# Machine-learning estimates for known or invented materials (not calculations)

When BaInNaS<sub>3</sub> [C2/m, #12] is calculated with ML-PBEsol+U, the ionic part of the relative permittivity is 8.4.

When Cd<sub>2</sub>MgSSe<sub>2</sub> [Cmc2<sub>1</sub>, #36] is calculated with ML-r2SCAN, the ionic part of the relative permittivity is 3.19.

When K<sub>4</sub>Mo<sub>3</sub>O<sub>12</sub>Pt [Cm, #8] is calculated with ML-r2SCAN, the ionic part of the relative permittivity is 4.43.

We ran ML-r²SCAN and HSE06 on BrCdO<sub>3</sub>Ta [P-1, #2] and found that its ionic part of the relative permittivity is 11.0.

When AsLiO<sub>6</sub>Si<sub>2</sub> [P2<sub>1</sub>/m, #11] is calculated with ML-r²SCAN+U and HSE06, the ionic part of the relative permittivity is 3.56.

We ran ML-PBEsol+U on FeVO(PO4) [C2/c] and found that its ionic part of the relative permittivity is 10.0.

We ran ML-r²SCAN and r²SCAN+rVV10 on Bi<sub>5</sub>F<sub>5</sub>Ge<sub>3</sub>Pb<sub>2</sub>S<sub>10</sub> [P4/nmm, #129] and found that its ionic part of the relative permittivity is 51.

We ran ML-r²SCAN+U and HSE06 on Bi<sub>15</sub>I<sub>3</sub>O<sub>25</sub>SmV [Pc, #7] and found that its ionic part of the relative permittivity is 29.5.

We ran ML-r²SCAN+U and HSE06 on Bi2InCrO6 [P21/c] and found that its ionic part of the relative permittivity is 57.

When P<sub>2</sub>Zn [P4<sub>3</sub>2<sub>1</sub>2, #96] is calculated with ML-r2SCAN, the ionic part of the relative permittivity is 0.89.

When Ag<sub>2</sub>NiSe<sub>4</sub>Si [I-4, #82] is calculated with ML-r2SCAN, the ionic part of the relative permittivity is 2.31.

We ran ML-r2SCAN on InO<sub>3</sub>Si [P-31m, #162] and found that its ionic part of the relative permittivity is 4.9.